Values estimated by a neural network for materials that may not exist (not simulated directly):

Compound	Symmetry	Case	Theory	Remark	Result
amorphous silicon lanthanum aluminum oxynitride (Si<sub>0.58</sub>La<sub>0.24</sub>Al<sub>0.18</sub>O<sub>0.914</sub>N<sub>0.584</sub>)	-	-	ML-DFT-HSE06	a learned potential made the glass	estimated band gap including tail states 4.24 eV
GaTeI	Pnma	P replacing Te	an ML model of the study of a defect (r2SCAN+rVV10, against HSE06's band edges, with one trapped carrier's self-interaction removed)	further charges may be stable	mid-gap defect formation energy in the most favourable chemical-potential limit 0.58 eV
VH<sub>2</sub> contact on AlGaSb<sub>2</sub>(110)	-	-	ML-r2SCAN with HSE06 band edges	this method failed a lab check	n-type SBH 0.28 eV
Ta<sub>2</sub>Ga<sub>2</sub>CoIr<sub>3</sub>	F-43m	(100) surface	ML-DFT-r2SCAN	-	WF 4.34 eV
Mn2Cu6SiPt5	P3m1	-	ML-DFT-r2SCAN	-	enthalpy of formation -0.34 eV per atom
Li<sub>2</sub>HgSiSe<sub>4</sub>	I-42m	Hg antisite on the Li site	ML-r2SCAN+rVV10 with HSE06 band edges	further charges may be stable	donor level (0/+) above E<sub>v</sub> 2.13 eV
Ta2H12C16O7	Pnc2	(110) surface, from the bulk band edges	ML-DFT-HSE06	-	ionization potential 6.63 eV
Zr4MnIr3	Im-3m	-	ML-DFT-r2SCAN	-	elastic shear modulus 49 GPa
Mn<sub>2</sub>Fe<sub>5</sub>Ir<sub>13</sub>	P4/mmm	-	ML-DFT-r2SCAN	-	enthalpy of formation -0.16 eV per atom
K<sub>2</sub>N<sub>2</sub>O<sub>4</sub>·H<sub>2</sub>O	C2/c	-	ML-DFT-r2SCAN	-	static dielectric constant κ 5.07
LaY<sub>0.5</sub>Al<sub>0.5</sub>O<sub>3</sub>–SrTi<sub>0.25</sub>Zr<sub>0.75</sub>O<sub>3</sub> heterointerface on a (001) La<sub>0.5</sub>Bi<sub>0.5</sub>ScO<sub>3</sub> substrate	-	-	an ML model of a dielectric-dependent hybrid + spin-orbit coupling	this method failed a lab check	conduction band offset of SrZr<sub>0.75</sub>Ti<sub>0.25</sub>O<sub>3</sub> with respect to LaAl<sub>0.5</sub>Y<sub>0.5</sub>O<sub>3</sub> -2.16 eV
Cu<sub>2</sub>InAlS<sub>4</sub>	I-4	Mg replacing Cu	ML-DFT-HSE06	further charges may be stable	donor level (0/+) above E<sub>v</sub> 2.02 eV
SrMnO<sub>2</sub>Cl	Cmcm	-	ML-r2SCAN+U	-	hole effective mass m<sub>p</sub>* 6.1 mₑ
ordered Sr<sub>0.6</sub>Ca<sub>0.4</sub>O	P-3m1	-	ML-r2SCAN, quasi-harmonic to first order	-	α<sub>V</sub>/3 at 300 K (r2SCAN) 12.8 ppm/K
a-La<sub>0.46</sub>Te<sub>0.32</sub>Ta<sub>0.22</sub>O<sub>x</sub>	-	-	an ML model of a learned potential	-	density (d) 5.94 g/cm³
InAl3P4	P-43m	interstitial Al, in the growth that favours it most	ML-r2SCAN with HSE06 band edges	further charges may be stable	formation energy ΔE<sub>f</sub> with the Fermi level at the center of the bandgap 3.37 eV